Machine-learning estimates, not calculations

| Crystal | Method | Remark | Work of separation W_sep [J/m2] |
|---|---|---|---|
| TiCoSb(100) with a Ni3P(110) overlayer | ML-estimated r2SCAN+rVV10 | this method failed a lab check: work of separation | 2.75 |
| InGaP2(100) [zincblende (110)] with a perovskite CaSnO3(100) overlayer | ML-estimated r2SCAN+rVV10 | - | 1.38 |